Estimates for ideal, clean interfaces

* rhombohedral LiPb(10-11) deposited on orthorhombic Cs2Se3(010): ML-r²SCAN+rVV10 (remark: this method failed a lab check: work of separation) interfacial work of separation 0.74 J m-2
* Fm-3m CaO(100) on Fm-3m Na2S(111): ML-r²SCAN+rVV10 interfacial work of separation 0.39 J m-2
* V-terminated trivanadium silicide (001) (A15 structure) with a lanthanum(001) overlayer: ML-r²SCAN+rVV10 (remark: this method has passed no lab check, and failed one on pairs that react) interfacial work of separation 2.72 J m-2
* orthorhombic iron monoboride (210) deposited on P-AuBr(001): ML-r²SCAN+rVV10 (remark: this method failed a lab check: work of separation) interfacial work of separation 0.41 J m-2
* tetragonal iron platinum (100) deposited on tetragonal strontium orthotitanate (001): ML-r²SCAN+rVV10 (remark: this method failed a lab check: work of separation) interfacial work of separation 1.01 J m-2
* cubic cesium chloride (100) deposited on cubic aluminum arsenide (110): ML-r²SCAN+rVV10 interfacial work of separation 0.71 J m-2
* I41md NbP(001) on P-3m1 La2O2S(0001): ML-r²SCAN+rVV10 (remark: this method failed a lab check: work of separation) interfacial work of separation 2.08 J m-2
* tetragonal MnPd(001) deposited on cubic scandium monoselenide (100): ML-r²SCAN+rVV10 interfacial work of separation 2.41 J m-2
* R32 Ni3S2(01-12) on Pnma LaInO3(001): ML-r²SCAN+rVV10 (remark: this method failed a lab check: work of separation) interfacial work of separation 1.29 J m-2
* cubic LuNiSb(110) deposited on cubic lithium iodide (100): ML-r²SCAN+rVV10 interfacial work of separation 0.67 J m-2
* B-terminated niobium diboride (0001) (aluminium diboride structure) with an antimony(0001) overlayer: ML-r²SCAN+rVV10 (remark: this method has passed no lab check, and failed one on pairs that react) interfacial work of separation 0.91 J m-2
* F-43m CdSe(110) on Pnnm OsAs2(010): ML-r²SCAN+rVV10 interfacial work of separation 0.65 J m-2